Calculated results with some random noise added

α-quartz SiO2, single H interstitial in the first coordination shell of an empty Si lattice site by approximate HSE06 (remark: v_Si(-3) may not be converged) => pair binding energy at total charge -2 5.95 eV
wurtzite GaN (P63mc), F at an interstitial site with substitutional Fe on the Ga site as its nearest neighbour by approximate HSE06 (remark: Fe_Ga–F_i(+1) can rearrange into a lower defect; Fe_Ga–F_i can rearrange into a lower defect) => +1/0 thermodynamic level (from VBM) 0.25 eV
wurtzite ZnO, V_O defect next to the V_Zn defect by approximate HSE06 => +1/0 level relative to the VBM 0.11 eV
HfZrO4 (Pc), Mg substituting for Hf directly beside one Sr atom in place of a host Hf atom, an ordered alloy by approximate HSE06 (remark: the host may rearrange around Mg_Hf–Sr_Hf(+1); the host may rearrange around Mg_Hf(+1); a lower state of Mg_Hf(+1) may be missing) => energy lowering upon pairing, Mg_Hf(+1) + Sr_Hf(0) → Mg_Hf–Sr_Hf(+1) 1.03 eV
hafnon, HfSiO4, Si on Hf's site next to Y on Hf's site by approximate HSE06 (remark: the host may rearrange around Si_Hf–Y_Hf(+1); the host may rearrange around Si_Hf(+2)) => binding energy (positive if they attract) (Si_Hf(+2) + Y_Hf(-1) → Si_Hf–Y_Hf(+1)) 0.76 eV
ZB InP, nearest-neighbour configuration of a single Be atom replacing In and C on the P sublattice by approximate HSE06 => location of ε(-1/-2) above the valence band edge 0.38 eV
zinc-blende CdTe, nearest-neighbour pair of P substituting for Te and the P-on-Te substitution by approximate HSE06 => charge-conserving binding energy for P_Te(-1) + P_Te(-1) → P_Te–P_Te(-2) -0.62 eV
monoclinic HfO2, Ba_Hf-Sn_Hf pair by approximate HSE06 (remark: the host may rearrange around Ba_Hf–Sn_Hf(+1); a lower state of Ba_Hf–Sn_Hf(+1) may be missing; the host may rearrange around Ba_Hf–Sn_Hf(0)) => (+1/0) level measured from the valence band maximum 1.43 eV
BN (F-43m), S migration by the interstitial mechanism, zinc-blende, charge 0 by approximate r2SCAN => kinetic barrier to long-range diffusion (in all three dimensions) 5.36 eV
alpha-quartz GeO2 (P3121), N_O-N_O pair by approximate HSE06 => binding energy with pair and constituents neutral 1.09 eV
monoclinic ZrO2, Al substituting for Zr paired with a V_O vacancy by approximate HSE06 => charge-conserving binding energy for Al_Zr(-1) + v_O(0) → Al_Zr–v_O(-1) 0.18 eV
ZB GaAs, complex of B substituting for Ga and Ga occupying one As site at nearest-neighbour separation by approximate HSE06 (remark: B_Ga–Ga_As can rearrange into a lower defect) => thermodynamic 0/-1 level above the valence band 0.64 eV